Approximate values from a learned model for materials that may not exist:

compound, method, remark, estimated Tauc bandgap E_g [eV]
amorphous Sn70W23Ge7 oxide, ML-r2SCAN with HSE06's shift, a learned potential made the glass; this method failed a lab check, 3.38